{"formula": "ML SnSe/Ni(100)", "xc": "ML-r2SCAN+rVV10", "unrelaxed work of separation [J/m²]": 2.90}